Estimated by a model fitted to DFT

## Ba$_{4}$Sb$_{2}$O(001) (I4/mmm)/Ba$_{3}$MgNb$_{2}$O$_{9}$(01$\bar{1}$1) (P$\bar{3}$m1)
estimated r²SCAN+rVV10 results
work of separation W$_{sep}$: 1 J/m²

## Pnma YFeO3(110) on Pnma YScO3(110)
estimated r²SCAN+rVV10 results
work of separation W$_{sep}$: 4.1 J/m²

## GaAs(111)B (F$\bar{4}$3m)/SrMg$_{2}$As$_{2}$(0001) (P$\bar{3}$m1)
estimated r²SCAN+rVV10 results
work of separation W$_{sep}$: 1.3 J/m²

## P21212 Pd7Se4(010) on Pnma Ca2SiO4(100)
estimated r²SCAN+rVV10 results
remark: this method failed a lab check: work of separation
work of separation W$_{sep}$: 1.1 J/m²